Estimates from a network trained on simulations for known or invented materials:

Li2Sn2Te3 (#166), O(i)
functional: an ML model of the study of a defect (r2SCAN, against HSE06's band edges)
remark: further charges may be stable
ΔE_f of the defect at midgap under optimal growth conditions for its formation: 1.37 eV

Y3Ga5O12 (#230), H(i)
functional: an ML model of the study of a defect (r2SCAN, against HSE06's band edges, with one trapped carrier's self-interaction removed)
remark: further charges may be stable
ΔE_f of the defect at midgap under optimal growth conditions for its formation: 0.60 eV

cubic perovskite SrSiO3, Ir(Si)
functional: an ML model of the study of a defect (r2SCAN, against HSE06's band edges)
remark: further charges may be stable
ΔE_f of the defect at midgap under optimal growth conditions for its formation: -0.17 eV

Sr2ZrGeO6 (#62), V(Ge), in the growth that favours it most
functional: ML-r2SCAN with HSE06 band edges
remark: further charges may be stable
formation energy (E_F = E_g/2): 1.50 eV

ordered InAs0.5P0.5 (#115), Ni(i)
functional: an ML model of the study of a defect (r2SCAN+rVV10, against HSE06's band edges)
remark: further charges may be stable
ΔE_f of the defect at midgap under optimal growth conditions for its formation: 1.78 eV

xenotime TbPO4, Zr(Tb), in the growth that favours it most
functional: ML-r2SCAN with HSE06 band edges
remark: further charges may be stable
formation energy (E_F = E_g/2): 0.33 eV

Mn6Te2Se6O31 (P-1), interstitial Mn, in the growth that favours it most
functional: ML-r2SCAN+rVV10 with HSE06 band edges
remark: further charges may be stable
formation energy (E_F = E_g/2): 1.86 eV

Be2TaN3 (#15), Ti(Ta), in the growth that favours it most
functional: ML-r2SCAN with HSE06 band edges
remark: further charges may be stable
formation energy (E_F = E_g/2): 0.54 eV